Estimates from a network trained on simulations for materials that may not exist:

| crystal | symmetry | system | theory | remark | result |
|---|---|---|---|---|---|
| monoclinic Ba2VTe4 | Pc | - | ML-r2SCAN+rVV10 | - | hole effective mass m_p* 2.15 m_0 |
| Fm-3m Pt(100) on Cmc21 Bi2SiO5(100) | - | - | ML-r2SCAN+rVV10 with HSE06 band edges | this method failed a lab check | Φ_Bn 1.49 eV |
| non-crystalline (HfO2)0.476(Al2O3)0.19(ZrO2)0.333 | - | - | ML-r2SCAN+rVV10 | a learned potential made the glass | density 6.67 g/cm^3 |
| monoclinic V2Nb4Si3C3 | C2/c | - | ML-r²SCAN | - | ΔH_f -0.60 eV per atom |
| YAl0.25In0.75O3/LaScO3 on PbHfO3(001) | - | - | an ML model of a dielectric-dependent hybrid + SOC | this method failed a lab check | E_c(LaScO3) - E_c(YAl0.25In0.75O3) 1.02 eV |
| P-4m2 InGaP2(100) [zincblende (110)] on P3121 Te(10-10) | - | - | ML-r2SCAN+rVV10 | this method failed a lab check | work of separation 0.51 J m⁻² |
| TlI(010)/tetragonal BaTiO3(100) stack | - | - | ML-r2SCAN+rVV10 with HSE06 band edges | - | E_v(TlI) - E_v(BaTiO3) 2.06 eV |
| monoclinic Na3Y18Al9Se14O28 | C2 | - | ML-HSE | - | predicted E_g 3.43 eV |
| orthorhombic Pr3Cu4Sn4 | Immm | - | ML-r²SCAN | - | ρ(300 K) 25.2 μΩ·cm |
| orthorhombic Lu2SnO5 | Cmcm | - | ML-r²SCAN | without LO-TO splitting | highest Γ-point phonon frequency 708 1/cm |
| monoclinic SbS2 | C2/m | (20-1)-oriented surface | ML-r2SCAN+D4 | - | surface energy 0.23 J m⁻² |
| tetragonal LaVO4 | I4_1/a | - | ML-r²SCAN | - | m_e* 3.7 m_0 |
| trigonal Sc8Al4Ge3As | P3 | (0001)-oriented surface | ML-r²SCAN | - | surface energy 1.27 J m⁻² |
| triclinic C24H26N4O6S2 | P-1 | - | ML-r²SCAN | - | hole effective mass m_p* 9.8 m_0 |
| trigonal Sr2UMoO6 | P3m1 | - | ML-r2SCAN+U and HSE06 | - | ε_∞ 4.77 |
| orthorhombic Sr3In4Ga2As6 | Cmc2_1 | - | ML-r²SCAN | without LO-TO splitting | highest Γ-point phonon frequency 236 1/cm |